Estimated by a model fitted to DFT

According to surrogate r2SCAN, the nitrogen–vacancy pair moving on the oxygen sublattice in GeO2 (P42/mnm) (rutile, charge state -1) has a migration barrier of 3.69 eV. According to ML-estimated r2SCAN, Bi(i) diffusion in HfSiO4 (I41/amd) (zircon-type, charge state +5) has a migration barrier of 1.6 eV. At the estimated HSE06 level, Mo(i) diffusion in ZrO2 (P21/c) (monoclinic, charge state +6) shows a migration barrier of 2.21 eV. According to ML-r2SCAN, interstitial vanadium diffusion in GaP (F-43m) (zinc-blende, charge state +4) has a migration barrier of 1.87 eV. At the ML-estimated r2SCAN level, Co migration by the interstitial mechanism in Al2O3 (C2/m) (θ-phase, charge +1) shows a migration barrier of 0.29 eV. At the estimated r2SCAN level, the silver–vacancy pair moving on the silicon sublattice in Si (Fd-3m) (diamond-cubic, charge state +1) shows a migration barrier of 1.31 eV. At the ML-estimated r2SCAN level, Pt(i) diffusion in BeO (P63mc) (wurtzite, charge state +1) shows a migration barrier of 1.11 eV. According to ML-r2SCAN, the zinc–vacancy pair moving on the platinum sublattice in Pt (Fm-3m) (fcc) has a migration barrier of 1.32 eV.